Estimates, from a fitted model

Columns: ML-estimated formation enthalpy [eV/atom]; ML-estimated T_m [K]; ML-estimated Debye temperature θ_D [K]; ML-estimated volume per atom [Å^3]; ML-estimated elastic modulus E [GPa]
Nd6Cd7: -0.40 1263 190 27.3 57
Li<sub>2</sub>MgF<sub>4</sub>: -3.52 1068 580 10.03 92
Ba<sub>10</sub>B<sub>3</sub>Br<sub>3</sub>O<sub>13</sub>: -3.02 1674 240 20.1 62
Ba<sub>3</sub>SnF<sub>2</sub> (Fddd, #70): -2.43 1368 200 30.9 45.0
Sr3TaP3O: -1.60 1808 270 25.9 70
Cs<sub>2</sub>Mg<sub>3</sub>W<sub>4</sub>S<sub>16</sub>: -0.94 1045 180 26.8 26.8
CuFe<sub>2</sub>Si (F-43m, #216): -0.17 1373 430 11.53 197
Zr<sub>2</sub>B: -0.56 2115 420 16.70 190
YBrO: -3.31 1657 260 20.2 66
Cu<sub>2</sub>TbB: -0.32 1375 320 14.53 133
Li<sub>6</sub>W<sub>2</sub>O<sub>7</sub>: -2.25 1453 490 9.07 152
SrSb<sub>2</sub> (Cmce, #64): -0.71 1193 200 31.5 48.5
Eu2Pt2O7: -2.00 1852 370 12.34 201
Ba2CaCu3O7: -1.88 1542 360 13.74 127
CsAl<sub>2</sub>F<sub>7</sub>: -3.77 935 380 14.05 78
Cs<sub>6</sub>Ho<sub>21</sub>S<sub>34</sub>Br: -2.27 1965 240 27.1 67
As<sub>5</sub>In: -0.05 825 220 23.7 58
Sr<sub>3</sub>S<sub>4</sub>: -2.05 1543 290 25.9 66
Na<sub>3</sub>Mg<sub>2</sub>Rh<sub>4</sub>Fe<sub>3</sub>O<sub>14</sub>: -1.70 1539 480 10.58 167
Y12.5Sm1.1ReO24.9 (Fm-3m): -3.66 2322 470 14.01 179
Li<sub>2</sub>PtI<sub>4</sub> (P4/mmm, #123): -0.89 705 130 32.3 18.6
PbS<sub>2</sub>: -0.36 1021 210 23.6 63
SeF<sub>6</sub>: -1.62 154 150 14.77 10.6
Rb<sub>2</sub>Sn<sub>3</sub>O<sub>7</sub>: -1.98 1700 370 15.34 123
Li2HgCl4: -1.54 620 180 22.1 24.1
TaC0.4382N0.5578: -0.97 3205 490 10.76 472
BaCu<sub>2</sub> (Fd-3m, #227): -0.05 945 170 23.7 38.4
GaAgBr<sub>4</sub>: -0.90 504 120 31.4 16.2
Cs3Li(MoO4)2: -2.25 1106 210 20.5 29.5
BaAg8Se5: -0.46 1237 160 22.7 41.1
NaCaAs<sub>3</sub>O<sub>9</sub>: -1.92 1201 400 13.36 84
TiAl<sub>0.7</sub>Zn<sub>2.3</sub>: -0.30 1332 420 15.35 164